Machine-learning estimates, not calculations

compound  symmetry  system  theory  result
Si3N4  -  +2 state of interstitial Ag atoms, β-phase  ML-r2SCAN  long-range migration barrier 0.14 eV
GaP  F-43m  interstitial oxygen diffusion, zinc-blende, charge -2  ML-estimated r2SCAN  hopping barrier for long-range diffusion 1.76 eV